Estimated by a model fitted to DFT

Q: What does ML-estimated r2SCAN+rVV10 give for LuPd(110) deposited on Li3NbO4(110) (remark: this method failed a lab check: work of separation)?
A: The work of separation is 1.2 J/m².

Task: estimate the ML-estimated r2SCAN+rVV10 result for the Al(111)/YB2(10−11) interface (remark: this method has passed no lab check, and failed one on pairs that react).
Answer: work of separation 2.36 J/m²

Task: estimate the ML-estimated r2SCAN+rVV10 result for C2/m Ni3Sn4(20-1) on P-421c Pd4Se(001).
Answer: work of separation 3.27 J/m²

Q: What does ML-estimated r2SCAN+rVV10 give for CoGe(110) deposited on Os(0001)?
A: The work of separation is 4.6 J/m².

Q: What does ML-estimated r2SCAN+rVV10 give for Pnma LaInO3(110) on P63/mmc ScAl3C3(0001)?
A: The work of separation is 2.63 J/m².

Task: estimate the ML-estimated r2SCAN+rVV10 result for Gd2BiO2(101) deposited on MoB2(01-12).
Answer: work of separation 2.33 J/m²

Task: estimate the ML-estimated r2SCAN+rVV10 result for TaN(11-20) (P-6m2) deposited on LaS(100).
Answer: work of separation 2.16 J/m²

Task: estimate the ML-estimated r2SCAN+rVV10 result for Ir3Ge7(100) deposited on Ca2PI(10-14) (remark: this method failed a lab check: work of separation).
Answer: work of separation 1.16 J/m²

Q: What does ML-estimated r2SCAN+rVV10 give for LaNbO4(22-1) deposited on RbDyO2(10-14)?
A: The work of separation is 1.09 J/m².

Q: What does ML-estimated r2SCAN+rVV10 give for Pnma NiGe(001) on P42/mnm IrO2(101)?
A: The work of separation is 2.06 J/m².

Q: What does ML-estimated r2SCAN+rVV10 give for Fm-3m Pb(100) on P63mc AlN(10-10) (remark: this method failed a lab check: work of separation)?
A: The work of separation is 0.97 J/m².

Q: What does ML-estimated r2SCAN+rVV10 give for P-3m1 TiTe2(0001) on Fm-3m Ag(100)?
A: The work of separation is 1.03 J/m².